Estimated by a model fitted to DFT

ML-estimated r2SCAN+rVV10 gives a Zr2N2S(0001)/CaCrO4(100) stack a work of separation of 1.03 J/m².
ML-estimated r2SCAN+rVV10 predicts that Fm-3m Ir(100) on C2/m Sr2Ru3O10(10-1) has a work of separation of 3.45 J/m².
ML-estimated r2SCAN+rVV10 gives P6/mmm TiB2(10-11) on Fd-3m Ti2C(110) a work of separation of 4.42 J/m².
ML-estimated r2SCAN+rVV10 gives a ScB2(11-20)/ZnGeN2(010) stack (remark: this method failed a lab check: work of separation) a work of separation of 3.21 J/m².
ML-estimated r2SCAN+rVV10 gives P63/mmc CrSb(10-10) on Fm-3m ThP(100) a work of separation of 1.05 J/m².
ML-estimated r2SCAN+rVV10 predicts that a TaB2(0001)/GaGeTe(0001) stack (remark: this method failed a lab check: work of separation) has a work of separation of 1.2 J/m².
ML-estimated r2SCAN+rVV10 gives Fm-3m K2PtCl6(100) on P42/nmc HgI2(001) a work of separation of 0.13 J/m².
ML-estimated r2SCAN+rVV10 predicts that P63/mmc NiSb(10-10) on Pm-3m NdB6(111) has a work of separation of 1.01 J/m².